{"formula": "MnZn2SnN4", "sg": "I-42m", "case": "(102) surface", "xc": "ML-DFT-r2SCAN", "surface energy σ [J/m^2]": 1.32}
{"formula": "CaSb₂O₆(101̄2) [P3̄1m] covered by Ti₂C(100) [Fd3̄m]", "xc": "ML-r2SCAN+rVV10 with HSE06 band edges", "remark": "this method failed a lab check", "n-type Schottky barrier [eV]": 0.35}
{"formula": "HfN(100)/monolayer arsenene contact", "xc": "ML-r2SCAN+rVV10", "rigid work of separation [J/m^2]": 1.71}
{"formula": "amorphous Ge₁₄As₁₉Se₄₅S₂₂", "xc": "ML-r2SCAN with HSE06's shift", "remark": "a learned potential made the glass; this method failed a lab check", "estimated optical gap E_opt from Tauc extrapolation [eV]": 1.91}
{"formula": "MgZrSe₃", "sg": "#148", "case": "(101̄1) surface", "xc": "ML-DFT-r2SCAN", "valence band maximum below the vacuum level [eV]": 6.17}
{"formula": "BaMn₃O₄", "sg": "#190", "xc": "ML-r2SCAN, quasi-harmonic to first order", "mean linear thermal expansion coefficient at 300 K from r2SCAN [10⁻⁶/K]": 11.4}
{"formula": "KNbO₃/BaSnO₃ heterojunction on a (001) CaTiO₃ substrate", "xc": "an ML model of a dielectric-dependent hybrid + spin-orbit coupling", "remark": "this method failed a lab check", "valence band offset E_v(KNbO₃) − E_v(BaSnO₃) [eV]": 0.42}
{"formula": "PdGe", "sg": "#62", "xc": "ML-DFT-r2SCAN", "estimated electronic band gap [eV]": 0.00}